Estimates for ideal, clean interfaces

{"compound": "Ag(111) on LiTaO3(11−20) (lithium niobate structure)", "method": "surrogate r2SCAN+rVV10", "remark": "this method failed a lab check: a work of adhesion's change between two substrates", "work of separation (WoS) [J/m^2]": 0.7}
{"compound": "Ce(001) coating on NaF(001) (rock salt structure)", "method": "surrogate r2SCAN+rVV10", "remark": "this method failed a lab check: a work of adhesion's change between two substrates", "work of separation (WoS) [J/m^2]": 0.5}
{"compound": "Mg(0001) coating on Y2SiO5(001) (X2 oxyorthosilicate structure)", "method": "surrogate r2SCAN+rVV10", "remark": "this method failed a lab check: a work of adhesion's change between two substrates", "work of separation (WoS) [J/m^2]": 0.8}
{"compound": "TaNi2(112) on top of ZrRu(100)", "method": "surrogate r2SCAN+rVV10", "work of interfacial separation [J/m^2]": 5.6}
{"compound": "TmTl(111) on top of CaMg2Bi2(0001)", "method": "surrogate r2SCAN+rVV10", "remark": "this method failed a lab check: work of separation", "work of interfacial separation [J/m^2]": 1.3}
{"compound": "Ca(111) on top of Gd2BiO2(101)", "method": "surrogate r2SCAN+rVV10", "work of interfacial separation [J/m^2]": 1.8}
{"compound": "R-3m Sr2NBr(10-14) on F-43m CuBr(110)", "method": "surrogate r2SCAN+rVV10", "work of interfacial separation [J/m^2]": 0.8}
{"compound": "I4/mmm Sr3Ti2O7(001) on Fd-3m Ge(100)", "method": "surrogate r2SCAN+rVV10", "work of interfacial separation [J/m^2]": 1.5}
{"compound": "Bi2In4S9(001) on top of Sb2Se3(100)", "method": "surrogate r2SCAN+rVV10", "work of interfacial separation [J/m^2]": 0.5}
{"compound": "Co2B(101) on top of Pd3B(110)", "method": "surrogate r2SCAN+rVV10", "work of interfacial separation [J/m^2]": 3.8}
{"compound": "Bi2Te3(0001) on top of GdTaO4(001)", "method": "surrogate r2SCAN+rVV10", "work of interfacial separation [J/m^2]": 0.3}
{"compound": "hexagonal NbN(10-10) on top of CuNbO3(110)", "method": "surrogate r2SCAN+rVV10", "remark": "this method failed a lab check: work of separation", "work of interfacial separation [J/m^2]": 1.6}